These calculated values have been blurred a little, so none is exact

## monoclinic HfO2, substitutional C on the O site directly beside one Y atom in place of a host Hf atom
approximate HSE06 results
transition level above valence band (+3/+2): 2.39 eV

## alpha-Al2O3 (space group R-3c), germanium atom occupying an aluminum site next to a vacancy on the aluminum site
approximate HSE06 results
remark: Ge_Al–v_Al can rearrange into a lower defect
ε(0/-1) above the valence band maximum: 2.05 eV